{"formula": "LaLiO2", "sg": "P21/m, No. 11", "xc": "ML-r²SCAN+rVV10 and r²SCAN", "conduction-band polaron mass [m_0]": 3.41}